NiY₅Zn₄ (No. 123) by ML-r²SCAN -> ħω_p 3.8 eV
Al₁₅Ca₄ (No. 166) by ML-r²SCAN -> ħω_p 4.0 eV
Cu₃N₅Ta₃Ti₃ (No. 186) by ML-r²SCAN -> ħω_p 2.6 eV
Ge₆Nb₁₀Ni₃OTe₆ (No. 162) by ML-r²SCAN -> ħω_p 1.8 eV
EuH₈La₂ (No. 71) by ML-r²SCAN -> ħω_p 0.8 eV
Pd₇Si₂Sn (No. 139) by ML-r²SCAN -> ħω_p 5.0 eV
Au₄Ge₃La₂Sr (No. 115) by ML-r²SCAN -> ħω_p 3.1 eV
Ag₃Ir₂La₂Zn (No. 166) by ML-r²SCAN -> ħω_p 3.6 eV
CdNY₂Zr (No. 123) by ML-r²SCAN -> ħω_p 3.1 eV
CrIr₄Rh₅ (No. 1) by ML-r²SCAN -> ħω_p 5.0 eV
Co₄CuNiSe₈ (No. 216) by ML-r²SCAN -> ħω_p 2.1 eV
Au₈Pt₂Ru (No. 71) by ML-r²SCAN -> ħω_p 4.3 eV
SrLaCuGeSi2 (Fmmm) by ML-r²SCAN -> ħω_p 2.7 eV
Be₃Ga₇ (No. 12) by ML-r²SCAN -> ħω_p 8.6 eV
Al₅GaPd₂ (No. 191) by ML-r²SCAN -> ħω_p 5.8 eV
BaP₂Pd₇Sb₂ (No. 12) by ML-r²SCAN -> ħω_p 3.5 eV
Ir₃NiSr₂ (No. 166) by ML-r²SCAN -> ħω_p 3.5 eV
MgPdAu6 (I4/mmm) by ML-r²SCAN -> ħω_p 6.9 eV
Ru2NbGe (Ibam) by ML-r²SCAN -> ħω_p 3.2 eV
Al₈Au₃Ba₉Co₂Zn₆ (No. 15) by ML-r²SCAN -> ħω_p 1.9 eV
Au₈InMn₂ (No. 12) by ML-r²SCAN -> ħω_p 5.0 eV
BaFe₂Pt (No. 47) by ML-r²SCAN -> ħω_p 3.2 eV
AsCu₂SeTe₂ (No. 139) by ML-r²SCAN -> ħω_p 5.1 eV
C₄La₂Pt₂Rh₃ (No. 69) by ML-r²SCAN -> ħω_p 3.0 eV
Ni₃PY (No. 41) by ML-r²SCAN -> ħω_p 3.0 eV
FePd₅Pt₆ (No. 71) by ML-r²SCAN -> ħω_p 5.1 eV
Ge₂Mo₂Ti (No. 127) by ML-r²SCAN -> ħω_p 2.9 eV
Li₂Nb₃O₃ (No. 166) by ML-r²SCAN -> ħω_p 3.1 eV
Sr8Cd2Au (Cmcm) by ML-r²SCAN+rVV10 -> ħω_p 2.0 eV
Ag6Zn3In (P21/m) by ML-r²SCAN -> ħω_p 7.1 eV
In₃ZnZr₂ (No. 65) by ML-r²SCAN -> ħω_p 4.3 eV
Zr4Nb2Ga3C3 (C2/c) by ML-r²SCAN -> ħω_p 2.8 eV